ML-r2SCAN+U+rVV10 predicts that Br4 Na1 Ni1 Rb1 in P4mm has a hole mass of 2.10 m0.
ML-r2SCAN+rVV10 predicts that K4 Np3 S8 Sc1 in R$\bar{3}$m has a hole mass of 1.06 m0.
ML-r2SCAN gives the (0001) surface of Al4HfO8 in R-3m an ionization energy of 7.50 eV.
ML-r2SCAN predicts that Cs2 Te2 Zn1 in Ibam has an optical dielectric constant calculated with r2SCAN of 4.45.
ML-r2SCAN gives KSr3SbO6 in R-3c a m$_{e}$* of 0.42 m0.
an ML model of a dielectric-dependent hybrid + spin-orbit coupling gives the BiGaO$_{3}$/SrTiO$_{3}$ interface on a (001) SrTiO$_{3}$ substrate (remark: this method failed a lab check) a ΔE$_{v}$ (BiGaO$_{3}$ relative to SrTiO$_{3}$) of 0.65 eV.
ML-r2SCAN with HSE06 band edges predicts that zinc on the silver site in C₆H₅AgN₂S in P2₁2₁2₁, #19 (remark: further charges may be stable) has an E(0/−1) - E$_{VBM}$ of 3.23 eV.
ML-r2SCAN predicts that YB$_{4}$ (yttrium tetraboride) in P4/mbm (remark: without LO-TO splitting) has a highest Γ-point phonon frequency of 1267 cm^-1.
ML-r2SCAN gives the interchange of one B atom and one Pt atom in B2 Ca1 Pt2 in I4/mmm (charge: 0) a swap energy ΔE$_{swap}$ for two nearby atoms of 2.49 eV.
ML-r2SCAN+rVV10 with HSE06 band edges predicts that the BaO(001) (rock salt type)/Ir(001) interface has a Schottky barrier to the conduction band of 1.61 eV.
ML-HSE06 predicts that a Cu1 F2 La2 O3(010) slab in Cccm (from the bulk band edges) has an ionization energy of 6.69 eV.
ML-HSE06 gives KLaF4 in C2/m an electronic contribution to the dielectric constant of 2.17.
ML-r2SCAN+rVV10 predicts that Hf(10$\bar{1}$0)/1L WSe$_{2}$ has an unrelaxed work of separation W$_{sep}$ of 1.67 J/m2.
ML-r2SCAN gives the (100) surface of Fe21Ga2B6 in Fm-3m a surface energy per unit area of 2.42 J/m2.
ML-HSE06 predicts that F14 V3 in I4/m has a predicted bandgap energy of 3.10 eV.
ML-r2SCAN+U gives Fe2 O8 Sc1 Sr3 in Pmm2 a predicted bandgap energy of 0.00 eV.
ML-r2SCAN predicts that the (20-21) surface of Zn2PtSn3 in P63/mmc has a surface energy per unit area of 0.64 J/m2.
ML-HSE06 + spin-orbit coupling gives the In$_{0.375}$Al$_{0.375}$Ga$_{0.25}$As/InGaAs (In fraction 0.8125) interface on a (001) InP substrate (remark: this method failed a lab check) a ΔE$_{c}$ (In$_{0.8125}$Ga$_{0.1875}$As relative to In$_{0.375}$Al$_{0.375}$Ga$_{0.25}$As) of -0.53 eV.
ML-r2SCAN gives F6 Na1 Ru1 in I4$_{1}$cd a predicted bandgap energy of 2.12 eV.
ML-r2SCAN+rVV10 gives Cl8 K3 Mg1 Na3 in R$\bar{3}$m a bulk modulus of 22.6 GPa.
ML-r2SCAN+rVV10 gives non-crystalline 62.1SiO$_{2}$-24.8La$_{2}$O$_{3}$-13.1Bi$_{2}$O$_{3}$ (mol%) (remark: a learned potential made the glass) a mass density of 5.31 g/cm^3.
ML-r2SCAN gives Al1 Hf2 Li2 Ni4 P5 Ti1 in P$\bar{4}$m2 a predicted bandgap energy of 0.08 eV.
ML-r2SCAN+U predicts that a F6 Mg1 Pt1(3$\bar{1}$$\bar{2}$1) slab in R$\bar{3}$ (from the bulk band edges) has an ionization energy of 9.51 eV.
ML-HSE06 predicts that K$_{2}$MoCl$_{6}$ (potassium hexachloromolybdate(IV)) in Fm$\bar{3}$m has an electronic contribution to the dielectric constant of 3.10.
ML-r2SCAN gives a neutral N vacancy in B1 N3 Ti4 in Cmcm (under nitrogen-rich conditions) an E$_{f}$ of 3.20 eV.
ML-r2SCAN+rVV10 with HSE06 band edges gives the YF$_{3}$(010) (β-YF3 type)/Sb(0001) interface a Schottky barrier to the conduction band of 3.97 eV.
ML-r2SCAN predicts that the (010) surface of GdTl2 in Cmmm has a surface energy per unit area of 0.76 J/m2.
ML-PBEsol gives Ga1 Na1 Se4 Si7 Te8 in P1 a shear modulus G of 4.53 GPa.
ML-r2SCAN predicts that the Mn impurity in Ag at T = 800 K has an intergranular segregation free energy of -0.01 eV.
ML-r2SCAN+rVV10 gives a neutral Se vacancy in Ca1 Se1 Sr1 Te1 in P4/nmm (under selenium-rich conditions) an E$_{f}$ of 5.17 eV.
ML-r2SCAN gives Al2 Ga2 N5 Ta10 in R32 a shear modulus G of 113 GPa.
ML-r2SCAN+rVV10 predicts that the interchange of one Al atom and one Tl atom in Al1 As4 Tl3 in P$\bar{4}$3m (charge: 0) has a swap energy ΔE$_{swap}$ for two nearby atoms of -0.07 eV.